Machine-learning estimates, not calculations

estimated HSE06 run on wurtzite GaN [P63mc], (Ta_{Ga}–Fe_{i}) defect complex (remark: shallow levels aren't counted) finished: transition level above valence band (+2/+1) = 2.32 eV
ML-HSE06 run on ferroelectric orthorhombic HfO2, (La_{Hf}–Re_{Hf}) defect complex (remark: shallow levels aren't counted) finished: transition level above valence band (+1/0) = 2.84 eV
ML-predicted HSE06 run on C [Fd-3m], (Bi_{C}–Na_{i}) defect complex (remark: shallow levels aren't counted) finished: transition level above valence band (0/-1) = 5.27 eV
estimated HSE06 run on diamond-cubic Ge [Fd-3m], In on Ge's site next to interstitial C (remark: shallow levels aren't counted) finished: transition level above valence band (0/-1) = 0.46 eV